# Predictions of a model fitted to DFT for known or invented materials

We ran ML-r2SCAN on trigonal Ti4S2CO in P-3m1 and found that its Young's modulus of elasticity is 281 GPa. When monoclinic C6H4ClCu2N5 in Cc is calculated with ML-r2SCAN+rVV10, the B/G ratio is 2.28. We ran ML-r2SCAN on PrOsAuO in P4/nmm and found that its dip position in the reflection spectrum is 489 nm. We ran ML-r2SCAN+rVV10 shifted to the HSE06 gap on trigonal TlInGeBr3Cl3 in P3 and found that its birefringence Δn at 589 nm is 0.072. We ran ML-r2SCAN+U on FeCa7V6O14 in R-3 and found that its magnetisation μ0M is 0.003 T. We ran ML-r2SCAN on tetragonal Rh5Ir4Pt in P4/mmm and found that its interband ε2 at 3 eV is 16.7. We ran ML-r2SCAN+rVV10 on Fm-3m HfN(100) on Fm-3m Ir2P(110) and found that its shortest distance across the interface is 2.52 angstrom. When CdSi2O5 in Pbam is calculated with ML-r2SCAN, the Ranganathan–Ostoja-Starzewski anisotropy index is 0.72. We ran ML-r2SCAN on orthorhombic Fe5ZnIr6 in Cmmm and found that its DOS at the Fermi level is 0.278 per eV per atom. We ran ML-r2SCAN + SOC on monoclinic KLi3Se2 in C2/m and found that its r2SCAN gap with SOC is 3.32 eV. We ran ML-r2SCAN on cubic Ce2Ac2S7 in Fd-3m and found that its phonon free energy at 298 K is -27 meV per atom. We ran ML-r2SCAN+rVV10 and r2SCAN on Al4(P2Se6)3 in C2 and found that its Fröhlich coupling constant α for holes is 0.83. When an Ag_Zn center in orthorhombic ZnBeTe2 in Pmn21 (at the allowed chemical potentials that minimize its formation energy) is calculated with ML-r2SCAN+rVV10 with HSE06 band edges (remark: further charges may be stable), the formation energy (charge -1, Fermi level at VBM) is 0.92 eV. When CaSc2O4 in Cmcm is calculated with ML-r2SCAN, the non-SOC r2SCAN band gap is 3.25 eV. When Pr3YTi4O14 in R-3m is calculated with ML-r2SCAN, the in-plane (ab) electron effective mass is 1.41 mₑ. We ran ML-r2SCAN+rVV10 shifted to the HSE06 gap on monoclinic K2SrI4 in C2/m and found that its n at 589 nm is 1.80. When monoclinic Hf2Nb3Ni2 in C2/m is calculated with ML-r2SCAN, the electrical resistivity times electron mean free path (ρ·λ) for transport along the best axis is 10.2 ×10⁻¹⁶ Ω m². We ran ML-r2SCAN+rVV10 and r2SCAN on BSbO4 in I222 and found that its largest electromechanical coupling k_t² is 0.35 %. When Ag(PF6)2 in P-1 is calculated with ML-r2SCAN, the non-SOC r2SCAN band gap is 1.38 eV. When Tl2SnTeS2 in Pnma is calculated with ML-r2SCAN and r2SCAN+rVV10, the refractive index anisotropy (Δn) is 0.240. When rhombohedral RbHg3Cd3SnAs3S12 in R3 is calculated with ML-r2SCAN, the Young's modulus of elasticity is 30.8 GPa. We ran ML-r2SCAN+rVV10 on monoclinic C14H14Zn2I2Rh4 in P21/c and found that its cohesive energy (E_coh) is 4.79 eV atom⁻¹. When triclinic C10H10F2S2 in P-1 is calculated with ML-r2SCAN+rVV10, the elastic constant C13 is 8 GPa. When tetragonal Os5Ga2Si in I4/mcm is calculated with ML-r2SCAN, the transverse speed of sound is 2.70 km s⁻¹.